# A fitted model's guesses for known or invented materials (not calculations)

- Ni with C in solid solution (750 K): ML-DFT-r2SCAN intergranular segregation free energy -0.80 eV
- YFeN2 (space group Pnma): ML-DFT-r2SCAN compression modulus 164 GPa
- amorphous tungsten-indium-boron-nitrogen (70 at.% W, 3 at.% In, 23 at.% B and 4 at.% N): ML-DFT-r2SCAN (remark: a learned potential made the glass) ρ 16.32 g/cc
- rhombohedral ordered Al0.75Ga0.25 (space group R-3m): ML-DFT-r2SCAN shear modulus G 27.0 GPa
- Pd(111) on V-ended V3Si(001) (A15 structure): ML-r²SCAN+rVV10 (remark: this method failed a lab check) work of separation 4.81 J/m^2
- orthorhombic KNa2CuGe3Si (space group Pmn2_1): ML-DFT-HSE06 estimated band-gap energy 1.15 eV
- RhTeCl bilayer: ML-r²SCAN+rVV10 (remark: this method failed a lab check) work of separation 0.290 J/m^2
- amorphous Al-Y-Si-O (cation ratio Al:Y:Si = 63:27:10): ML-DFT-HSE06 (remark: a learned potential made the glass) estimated band gap (tail states included) 5.36 eV
- Pt2Cu9Au (space group P4/mmm), (001) surface: ML-DFT-r2SCAN workfunction 4.76 eV
- HfNi2Ga on AlGaAs2(001): ML-DFT-r2SCAN specific interfacial energy 0.70 J/m^2
- hexagonal Ti (space group P6_3/mmc), dilute Sc dopant: ML-DFT-r2SCAN solution enthalpy referenced to the pure solute element 0.44 eV
- monoclinic CrZn2Pd2 (space group C2/c): ML-DFT-HSE06 estimated band-gap energy 0.00 eV